Estimated by a model fitted to DFT

crystal; space group; system; theory; remark; result
wurtzite ZnO; -; La-on-Zn substitution in the first coordination shell of the Zn interstitial; ML-HSE06; -; binding energy (positive if they attract) (between neutral defects) -0.3 eV
rutile TiO2; P42/mnm; Ge on Ti's site next to K on Ti's site; surrogate HSE06; -; stabilization energy of the pair in Ge_Ti(0) + K_Ti(0) → Ge_Ti–K_Ti(0) 0.36 eV
monoclinic HfO2; P21/c; Te_O substitutional defect adjacent to an extra F atom between lattice sites; ML-predicted HSE06; -; binding energy for E_F pinned at the host's own trapped hole's level 0.6 eV
CuAu-I ordered InGaAs2; P-4m2; complex of Zr replacing a Ga atom and an extra, interstitial Cu atom, an ordered alloy; estimated HSE06; -; binding energy (Fermi level at the valence band's top) -0.17 eV
MgO; Fm-3m; nearest-neighbor pair of a F_i interstitial and Ca in place of one Mg atom; ML-HSE06; shallow levels aren't counted; +1/0 level, VBM-referenced 0.75 eV
molybdenite (MoS2); P63/mmc; interstitial O directly beside the Re_Mo substitutional defect; surrogate HSE06; -; binding energy (positive if they attract) (Re_Mo(0) + O_i(0) → Re_Mo–O_i(0)) 0.02 eV
h-BN; P63/mmc; substitutional Ca on the B site with the Zn-on-B substitution as its nearest neighbour; ML-HSE06; -; reaction energy gain for Ca_B(-1) + Zn_B(-1) → Ca_B–Zn_B(-2) -0.77 eV
corundum (Al2O3); -; carbon on the oxygen site beside bromine substituting for oxygen; surrogate HSE06; -; pair binding energy at total charge +7 -1.86 eV